SrCaZn<sub>2</sub>As<sub>3</sub> (C2/m, no. 12), H interstitial (H<sub>i</sub>) | an ML model of the study of a defect (r2SCAN, against HSE06's band edges) (remark: further charges may be stable) | ΔE<sub>f</sub> of the defect at midgap under optimal growth conditions for its formation 1.3 eV
ordered Na<sub>0.5</sub>Li<sub>0.5</sub>FeSe<sub>2</sub> (P2<sub>1</sub>/c, no. 14), Se self-interstitial (Se<sub>i</sub>), Δμ at the growth limit of lowest defect ΔH<sub>f</sub> | ML-r2SCAN+rVV10 with HSE06 band edges (remark: further charges may be stable) | ΔH<sub>f</sub> (E<sub>F</sub> = E<sub>VBM</sub> + E<sub>g</sub>/2) 0.8 eV
KBe<sub>4</sub>In<sub>2</sub>Ga<sub>2</sub>As<sub>7</sub> (R32, no. 155), H interstitial (H<sub>i</sub>), Δμ at the growth limit of lowest defect ΔH<sub>f</sub> | ML-r2SCAN+rVV10 with HSE06 band edges (remark: further charges may be stable) | ΔH<sub>f</sub> (E<sub>F</sub> = E<sub>VBM</sub> + E<sub>g</sub>/2) 1.5 eV
ordered Na<sub>0.5</sub>Li<sub>1.5</sub>Te (Fm-3m, no. 225), As on the Te site (As<sub>Te</sub>), Δμ at the growth limit of lowest defect ΔH<sub>f</sub> | ML-r2SCAN+rVV10 with HSE06 band edges (remark: further charges may be stable) | ΔH<sub>f</sub> (E<sub>F</sub> = E<sub>VBM</sub> + E<sub>g</sub>/2) 0.4 eV